At the ML-HSE06 with spin–orbit coupling level, an In0.5625Ga0.4375As/In0.75Al0.25P heterostructure on a (110) GaSb substrate (remark: this method failed a lab check) shows a band offset VBM(first layer) − VBM(second layer) of 0.40 eV.
At the ML-HSE06 with spin–orbit coupling level, AlAs0.0625Sb0.9375/AlAs0.3125Sb0.6875 on In0.8125Ga0.1875As(001) (remark: this method failed a lab check) shows a band offset VBM(first layer) − VBM(second layer) of 0.21 eV.
According to ML-HSE06 with spin–orbit coupling, an InAs0.375P0.0625Sb0.5625/In0.125Al0.75Ga0.125Sb heterostructure on a (001) GaSb substrate (remark: this method failed a lab check) has a band offset VBM(first layer) − VBM(second layer) of 0.18 eV.
At the ML-HSE06 with spin–orbit coupling level, Cd0.4375Mg0.5625S/Si0.53125Ge0.46875 on Ge(110) (remark: this method failed a lab check) shows a band offset VBM(first layer) − VBM(second layer) of -2.15 eV.